# Output of a DFT surrogate for possibly hypothetical materials (not calculations)

Task: estimate the ML-HSE06 + SOC result for In0.5625Al0.1875Ga0.25Sb/In0.8125Al0.1875Sb on In0.8125Al0.1875Sb(001).
Answer: predicted second layer's gap 0.388 eV

Task: estimate the ML-HSE06 + SOC result for the AlSb–In0.8125Al0.1875As0.75Sb0.25 heterointerface, strained to GaSb (001).
Answer: predicted second layer's gap 0.406 eV

Task: estimate the ML-HSE06 + SOC result for the In0.75Al0.25As–GaAs0.25Sb0.75 heterointerface, strained to InP (001).
Answer: predicted second layer's gap 0.634 eV

Task: estimate the ML-HSE06 + SOC result for In0.1875Al0.625Ga0.1875As0.25Sb0.75/In0.8125Ga0.1875As0.875Sb0.125 on GaSb(110).
Answer: predicted second layer's gap 0.141 eV

Q: What does ML-HSE06 + SOC give for the In0.3125Al0.6875As–In0.3125Ga0.6875As heterointerface, strained to GaAs (001)?
A: The predicted second layer's gap is 0.87 eV.

Q: What does ML-HSE06 + SOC give for the Al0.875Ga0.125As–Si0.03125Ge0.96875 heterointerface, strained to AlAs0.9375Sb0.0625 (001)?
A: The predicted second layer's gap is 0.67 eV.

Task: estimate the ML-HSE06 + SOC result for the In0.75Al0.25As0.75Sb0.25–GaAs0.0625Sb0.9375 heterointerface, strained to ZnTe (001).
Answer: predicted second layer's gap 0.544 eV

Q: What does ML-HSE06 + SOC give for the Hg0.875Zn0.125S0.5Se0.5–ZnTe heterointerface, strained to ZnTe (001)?
A: The predicted second layer's gap is 1.99 eV.

Task: estimate the ML-HSE06 + SOC result for the GaAs0.5P0.5–AlAs0.0625P0.9375 heterointerface, strained to In0.125Al0.875P (001).
Answer: predicted second layer's gap 2.15 eV

Task: estimate the ML-HSE06 + SOC result for the GaAs0.9375Sb0.0625–Al0.8125Ga0.1875As heterointerface, strained to AlAs0.3125P0.6875 (001).
Answer: predicted second layer's gap 1.75 eV

Task: estimate the ML-HSE06 + SOC result for the In0.625Ga0.375As–AlAs0.6875Sb0.3125 heterointerface, strained to GaAs (110).
Answer: predicted second layer's gap 1.17 eV

Task: estimate the ML-HSE06 + SOC result for the ZnSe0.8125Te0.1875–AlAs heterointerface, strained to InP (001).
Answer: predicted second layer's gap 1.72 eV

Q: What does ML-HSE06 + SOC give for the GaSb–In0.6875Al0.0625Ga0.25As0.75Sb0.25 heterointerface, strained to In0.5Al0.5Sb (001)?
A: The predicted second layer's gap is 0.094 eV.

Q: What does ML-HSE06 + SOC give for the ZnSe–ZnS0.4375Te0.5625 heterointerface, strained to GaAs0.625P0.375 (001)?
A: The predicted second layer's gap is 1.92 eV.

Q: What does ML-HSE06 + SOC give for the In0.5Ga0.5As0.8125P0.1875–InP heterointerface, strained to Al0.4375Ga0.5625Sb (001)?
A: The predicted second layer's gap is 0.83 eV.

Task: estimate the ML-HSE06 + SOC result for the ZnS0.4375Se0.375Te0.1875–Al0.5Ga0.5As0.4375Sb0.5625 heterointerface, strained to Ge (110).
Answer: predicted second layer's gap 0.90 eV

Q: What does ML-HSE06 + SOC give for the GaSb–InAs0.3125P0.6875 heterointerface, strained to InP0.8125Sb0.1875 (001)?
A: The predicted second layer's gap is 0.93 eV.

Task: estimate the ML-HSE06 + SOC result for AlAs0.4375P0.5625/GaAs0.5P0.5 on InAs0.5P0.5(001).
Answer: predicted second layer's gap 0.630 eV

Task: estimate the ML-HSE06 + SOC result for the Al0.125Ga0.875As0.375Sb0.625–Al0.625Ga0.375As0.3125Sb0.6875 heterointerface, strained to In0.25Ga0.75As (001).
Answer: predicted second layer's gap 1.08 eV

Task: estimate the ML-HSE06 + SOC result for the AlAs–Al0.4375Ga0.5625As heterointerface, strained to InP (001).
Answer: predicted second layer's gap 1.32 eV

Task: estimate the ML-HSE06 + SOC result for the MgSe–AlAs0.125Sb0.875 heterointerface, strained to GaSb (001).
Answer: predicted second layer's gap 1.53 eV

Task: estimate the ML-HSE06 + SOC result for the Cd0.9375Mg0.0625Se0.5625Te0.4375–In0.1875Al0.8125As0.375Sb0.625 heterointerface, strained to GaSb (110).
Answer: predicted second layer's gap 1.43 eV

Q: What does ML-HSE06 + SOC give for the AlAs–In0.125Al0.875As0.375P0.625 heterointerface, strained to GaAs (110)?
A: The predicted second layer's gap is 2.04 eV.

Task: estimate the ML-HSE06 + SOC result for the In0.8125Ga0.1875P–In0.625Ga0.375As heterointerface, strained to Ge (110).
Answer: predicted second layer's gap 0.599 eV